Formula	Symmetry	System	Functional	Remark	Trap level E_t − E_v (0/−) [eV]
Ag2CdO4	I41/a	N_O	ML-HSE06	further charges may be stable	2.08
Al2SiO4Cl2	Pnma	O_Cl	ML-r²SCAN with HSE06 band edges	further charges may be stable	2.45
CuAlP2Se6	R3	Sb_Se	ML-r²SCAN+rVV10 with HSE06 band edges	further charges may be stable	1.25
La2Rb2O2TeS	P4mm	Rb vacancy	ML-HSE06	further charges may be stable	0.22